Surrogate-model predictions

Task: estimate the ML-HSE result for a complex of Al on the In site and Y on the In site in bixbyite In$_2$O$_3$ (remark: shallow levels aren't counted).
Answer: transition level ε(+/0) measured down from the CBM 2.09 eV

Q: What does ML-HSE give for Mn on Ga's site next to interstitial vanadium (V, which isn't a vacancy) in wurtzite GaN (P63mc) (remark: shallow levels aren't counted)?
A: The transition level ε(2+/+) measured down from the CBM is 1.88 eV.

Task: estimate the ML-HSE result for a complex of C on the N site and a Cr interstitial defect in zinc-blende BN (remark: shallow levels aren't counted).
Answer: transition level ε(0/-) measured down from the CBM 0.42 eV

Q: What does surrogate HSE give for interstitial Mn next to interstitial O in 4H-SiC (P63mc) (remark: shallow levels aren't counted)?
A: The transition level ε(3+/2+) measured down from the CBM is 3.07 eV.

Q: What does ML-predicted HSE give for O on N's site next to interstitial Be in beta-Si3N4 (P63/m) (remark: shallow levels aren't counted)?
A: The transition level ε(+/-) measured down from the CBM is 1.99 eV.

Task: estimate the ML-predicted HSE result for a complex of Hf on the Si site and Te on the O site in α-quartz SiO$_2$ (No. 154) (remark: shallow levels aren't counted).
Answer: transition level ε(2+/+) measured down from the CBM 6.22 eV

Q: What does surrogate HSE give for a complex of a Cr interstitial defect and a Ni interstitial defect in Ge (remark: shallow levels aren't counted)?
A: The transition level ε(2+/+) measured down from the CBM is 0.75 eV.

Q: What does ML-HSE give for a complex of O on the As site and Ti on the Ga site in GaAs (remark: shallow levels aren't counted)?
A: The transition level ε(+/0) measured down from the CBM is 0.72 eV.

Task: estimate the ML-predicted HSE result for a complex of Al on the Sn site and Si on the O site in rutile SnO$_2$ (remark: shallow levels aren't counted).
Answer: transition level ε(3+/+) measured down from the CBM 0.79 eV

Q: What does ML-HSE give for a complex of In on the Ce site and a vacancy on the O sublattice in cubic CeO$_2$ (remark: shallow levels aren't counted)?
A: The transition level ε(+/-) measured down from the CBM is 0.65 eV.

Task: estimate the ML-estimated HSE result for a complex of Ca on the Sc site and Te on the O site in C-type Sc$_2$O$_3$ (remark: shallow levels aren't counted).
Answer: transition level ε(+/-) measured down from the CBM 3.39 eV

Task: estimate the surrogate HSE result for Mn on Ge's site next to Ti on Ge's site in rutile GeO2 (P42/mnm) (remark: shallow levels aren't counted).
Answer: transition level ε(2+/+) measured down from the CBM 3.4 eV

Q: What does ML-estimated HSE give for Y on In's site next to interstitial F in CuAu-I ordered InGaAs2 (P-4m2) (an ordered alloy) (remark: shallow levels aren't counted)?
A: The transition level ε(+/-) measured down from the CBM is 0.53 eV.

Task: estimate the surrogate HSE result for a complex of Y on the Al site and a Co interstitial defect in sapphire (Al$_2$O$_3$) (remark: shallow levels aren't counted).
Answer: transition level ε(+/0) measured down from the CBM 1.61 eV

Q: What does ML-predicted HSE give for a complex of As on the Zn site and Re on the Zn site in ZnSe (remark: shallow levels aren't counted)?
A: The transition level ε(+/0) measured down from the CBM is 1.12 eV.

Q: What does ML-predicted HSE give for a vacancy of O next to interstitial F in monoclinic ZrO2 (P21/c) (remark: shallow levels aren't counted)?
A: The transition level ε(2+/+) measured down from the CBM is 4.66 eV.

Task: estimate the estimated HSE result for a complex of P on the O site and Si on the Hf site in monoclinic HfO$_2$ (remark: shallow levels aren't counted).
Answer: transition level ε(7+/5+) measured down from the CBM 4.62 eV

Q: What does estimated HSE give for Hf on Be's site next to interstitial N in wurtzite BeO (P63mc) (remark: shallow levels aren't counted)?
A: The transition level ε(2+/+) measured down from the CBM is 8.01 eV.

Q: What does ML-predicted HSE give for a complex of S on the O site and a vacancy on the Ti sublattice in anatase (TiO$_2$) (remark: shallow levels aren't counted)?
A: The transition level ε(2-/4-) measured down from the CBM is 0.72 eV.